This document contains no calculations or measurements, only machine-learned estimates of what each named method would give. Some random noise has been added.

For the defect-pair binding energy (all species neutral, positive for attraction) for a substitutional As atom next to Pt on the Si sublattice in Si (Fd-3m), the ML-HSE06 value is 1.00 eV.
For a system consisting of rutile-type IrO2(100) covered first with an amount of O equivalent to 0.58 ML and then with W(110) (remark: not checked against measurements), the ML-r2SCAN interfacial work of separation is 1.27 J/m2.
Our ML-r2SCAN estimate of the segregation energy (negative when the best interface site is more stable than a site inside the semiconductor) for Te occupying one Ge site where Os meets Ge(001) (remark: an idealized interface) is about -2.0 eV.
We report the ML-r2SCAN+rVV10 relaxed adhesion energy (work per area to split the interface, minimized over which surface keeps the impurity) for CuAu(101) on V2C(110) (ζ-Fe2N structure) with S impurities at 5.5e14 cm⁻² between them (remark: this method has passed no lab check, and failed one on pairs that react) as 0.7 J/m2.
Evaluating the interfacial work of separation for an overlayer of Mo(110) on ZrN(110) (rock salt structure) with an amount of P equivalent to 1/3 ML at the buried interface (remark: this method has passed no lab check, and failed one on pairs that react) with ML-r2SCAN+rVV10 gives 2.7 J/m2.
The short answer is that the ML-HSE06 complex binding energy (sum of the two neutral formation energies minus that of the neutral pair) for Li occupying one Ge site in the first coordination shell of Cu substituting for Si in SiGe, ordered as zinc blende (the real alloy is random) is 1.6 eV.
In the ML-r2SCAN description of the PdGa/Si(001) heterointerface hosting the S_i defect (remark: an idealized interface), the interfacial segregation energy (energy at the preferred interface site, taking the semiconductor interior as zero) is -1.82 eV.
The bulk-to-interface transfer energy (dopant energy at the best interface site minus that in the semiconductor) obtained with ML-r2SCAN for Sb at a site normally held by Si at the SiGe(001) face beneath a layer of NiSb (remark: an idealized interface) is -1.31 eV.
The table lists the ML-r2SCAN+rVV10 impurity-modified work of separation for the Ag(001)/Ta-ended Ta2AlC(0001) (211 MAX structure) stack with H at a dose of 1.3e15 cm^-2 between the layers (remark: this method has passed no lab check, and failed one on pairs that react) as 1.7 J/m2.
